README: all listed values are machine-learned estimates of what the stated method would give and should not be cited as calculations or measurements. Some random noise has been added.

With ML-r2SCAN, the segregation energy (dopant energy at the best interface site minus that inside the semiconductor) for the WGe₂/Si(111) interface with the Sc interstitial (remark: an idealized interface) is -2.3 eV.
In the case of the a-Hf₂La₂O₇/Si(001) interface with one B atom in an interstitial position (remark: an idealized interface; a learned potential made the glass), the interface segregation energy (lowest-energy interface site minus semiconductor bulk site) from ML-r2SCAN is about -2.5 eV.
With exchange and correlation described by ML-r2SCAN, the interfacial segregation energy for Ni at an interstitial site at an interface site in the WNi₄ (relaxed from COD 1523560)/Si(111) stack (remark: an idealized interface) is -1.8 eV.
For an extra C atom between lattice sites at the interface that Ge(111) forms with Au (remark: an idealized interface), the interface segregation energy (referenced to the dopant inside the semiconductor, negative if the best interface site attracts it) expected from ML-r2SCAN is about -1.55 eV.
Within ML-r2SCAN, the segregation energy (final minus initial energy as the dopant leaves the semiconductor interior for the best interface site) for the Ti₂Pd/Si(110) interface with an interstitial Na atom (remark: an idealized interface) comes to -1.6 eV.
The ML-r2SCAN value of the interface segregation energy for In occupying one Si site at the interface of Si(001) with an overlayer of Cu₃Se₂ (relaxed from COD 9009856) (remark: an idealized interface) is about -1.96 eV.
